# Approximate values from a learned model for known or invented materials (not calculations)

Crystal, Space group, Case, Method, Remark, Result
NiSrO2, "Cmcm, No. 63", "nickel self-interstitial, growth conditions giving the lowest defect formation energy", ML-r²SCAN with HSE06 band edges, further charges may be stable, formation energy with Fermi level in mid gap 2.88 eV
monolayer MoSe2/IrTe2 interface, -, -, ML-r²SCAN+rVV10, -, unrelaxed work of separation 0.32 J/m²
Hg2MgBTe3Se, "C2221, No. 20", neodymium replacing mercury, ML-r²SCAN+rVV10 with HSE06 band edges, further charges may be stable; 4f levels left out, transition level above valence band (+1/0) 1.11 eV
PaOCl2, R3m, -, ML-HSE06, -, predicted band gap 1.83 eV
Nb4Ca4Sr7NO24, "R-3m, No. 166", (10-14) surface plane, ML-r²SCAN+rVV10, -, work function 5.34 eV
a-Al0.47Y0.44Bi0.09O1.5, -, -, ML-r²SCAN with HSE06's shift, a learned potential made the glass; this method failed a lab check, predicted Tauc gap 4.50 eV
Cmcm Fe3Al2Si4(010) on R-3c Al2O3(0001), -, -, ML-r²SCAN+rVV10, this method failed a lab check, work of separation 1.99 J/m²
tetragonal CrO2 (100) on a trigonal AgScSe2 (10-10) substrate, -, -, ML-r²SCAN+rVV10, this method failed a lab check, work of separation 1.24 J/m²
monolayer BiOI/Pt (110) interface, -, -, ML-r²SCAN+rVV10 with HSE06 band edges, this method failed a lab check, electron barrier -0.31 eV
TiSr6O8, "Fm-3m, No. 225", "strontium vacancy diffusion, ion charge: 2, path: the easiest", ML-HSE06 on a learned potential's paths, -, migration barrier 0.96 eV
a-Ge0.56Ta0.44O2.22, -, -, ML-r²SCAN+rVV10, a learned potential made the glass, density 5.54 g/cm³
Zr6CS3, "R3, No. 146", (11-20) surface plane, ML-r2SCAN, -, surface energy 1.61 J/m2
"β-(Al0.375Ga0.625)2O3/β-(Al0.75In0.25)2O3, pseudomorphic on β-In0.25Ga1.75O3(010)", -, -, an ML model of a dielectric-dependent hybrid + SOC, this method failed a lab check, electron barrier from the first layer into the second 0.11 eV
Zn3CuNa2Si3, "F-43m, No. 216", -, ML-r2SCAN, -, bulk modulus 66 GPa
Ti2Cu3TlS5, "P-6m2, No. 187", -, ML-r2SCAN, -, bulk modulus 72 GPa
amorphous SiO2/HfO2 with an oxide layer of 75% Ta and 25% V, -, -, ML-r2SCAN, a learned potential made the glass; this method failed a lab check; the HfO2 is largely crystalline, threshold shift -0.285 V
V8Hf2BaO12, "P21, No. 4", (001) surface plane, ML-r2SCAN, -, ionization energy 2.37 eV
Li3PO4 (010)/Os (0001) interface, -, -, ML-r²SCAN+rVV10 with HSE06 band edges, -, electron barrier 4.33 eV
"InGaSb (In content 50%)/InAlAs (In content 68.75%), pseudomorphic on In0.25Al0.75Sb(001)", -, -, ML-HSE06 + SOC, this method failed a lab check, electron barrier from the first layer into the second -0.37 eV
Zn2IrPt4Rh, I4/mmm, -, ML-HSE06, -, predicted band gap 0.00 eV
Sn2Ga3ScO10, "C2, No. 5", -, ML-r²SCAN+U, -, shear modulus 69 GPa
Ga6CsAsSe4, "Pmmm, No. 47", -, ML-r²SCAN+rVV10, without LO-TO splitting, highest zone-center phonon frequency 297 cm-1
PdRe2O8, Fddd, -, ML-HSE06, -, electronic permittivity 3.30
Zn4Mg8Cs3P9, "R-3m, No. 166", -, ML-HSE06, -, predicted band gap 1.61 eV